Task: estimate the ML model of a dielectric-dependent hybrid with spin–orbit coupling result for LaAl0.25Lu0.75O3/KTa0.75Nb0.25O3 on YLuO3(001) (remark: this method failed a lab check).
Answer: barrier height for holes going from LaAl0.25Lu0.75O3 to KTa0.75Nb0.25O3 0.27 eV

Task: estimate the ML model of a dielectric-dependent hybrid with spin–orbit coupling result for BaTiO3/LaScO3, coherently strained to (001)-oriented KTaO3 (remark: this method failed a lab check).
Answer: barrier height for holes going from BaTiO3 to LaScO3 0.23 eV